Estimates, from a fitted model

Columns: ML-estimated coefficient of thermal expansion [ppm/°C]; ML-estimated energy of formation [eV per atom]; ML-estimated average atomic volume [Å³]; ML-estimated shear modulus [GPa]
TmCoAs: 12 -0.96 17.05 62
Au0.39In0.61 (Fm-3m): 19 -0.25 22.3 17.6
Pb2CrTeO6 (P2_1/c, no. 14): 10 -1.52 12.94 58
FeH6Pd2: 18 0.00 7.13 34.0
Cs$_{0.02}$K$_{0.98}$B$_{5.67}$: 10 -0.15 10.87 98
Rb$_{2}$SbClO$_{3}$: 25 -1.87 21.3 15.9
Bi$_{3}$Fe$_{3}$O$_{22}$S$_{3}$Si$_{2}$: 7.5 -1.81 12.60 40.3
MgCuSe$_{2}$: 10 -0.78 21.9 16.8
Tl$_{2}$Ag$_{2}$H$_{4}$Cl$_{2}$O$_{3}$: 23 -0.81 16.43 7.7
BiScTeO6: 6.2 -2.00 13.41 60
Mg2CrRu5C2: 9 -0.14 12.38 97
H6Mg2Mn: 19 -0.27 7.82 56
NaAgS: 27 -0.70 20.1 19.8
SrIn$_{2}$GeS$_{6}$: 11 -1.05 23.9 19.6
ZrHfF7: 4.3 -3.92 14.96 39.2
KHo(CO$_{3}$)$_{2}$: 19 -2.40 12.97 28.3
Mg$_{0.9}$Cu$_{0.1}$F$_{2}$: 12 -3.65 10.87 51
AlPSe: 12 -0.74 20.7 26.9
Pr$_{2.85}$Mn$_{0.15}$AlN$_{0.985}$O$_{0.06}$: 11 -0.88 23.7 45.1
Cr0.1Zr0.9P0.73: 10 -1.40 17.51 84
Ga$_{0.42}$Sc$_{0.58}$N: 9 -1.42 11.13 110
Sr$_{4}$HoB$_{3}$O$_{10}$: 10 -3.25 13.54 40.6
LiO2Tb: 12 -3.20 13.09 54
LuZn$_{2}$: 15 -0.42 19.09 43.6
In0.9Sc0.1N: 4.9 -0.28 15.22 57
MoN2: 5.0 -0.25 9.72 186
FeH2: 17 0.00 6.18 71
Ca2ZnP2: 13 -1.08 22.4 37.9
Si$_{0.8}$Ge$_{0.2}$O$_{2}$: 11 -2.92 12.75 39.7
Nd$_{4}$TiSe$_{4}$O$_{4}$: 13 -2.87 20.2 37.3
La$_{2.6}$Y$_{0.4}$Ni$_{2}$S$_{6.95}$: 15 -1.70 20.3 35.7
SrTi$_{0.84}$Zr$_{0.16}$O$_{3}$: 10 -3.48 12.15 102